Q: What does an ML model of a dielectric-dependent hybrid with spin–orbit coupling give for β-Al₁.₅In₀.₂₅Ga₀.₂₅O₃/β-AlIn₀.₂₅Ga₀.₇₅O₃, strained to β-Ga₂O₃ (010) (remark: this method failed a lab check)?
A: The E_v(first layer) - E_v(second layer) is -0.11 eV.

Task: estimate the ML-DFT (r2SCAN) result for cubic Ba₂CoPuO₆ (space group Fm3̄m) (at 300 kelvin).
Answer: phonon thermal conductivity of the isotopically pure crystal 4.8 W/m-K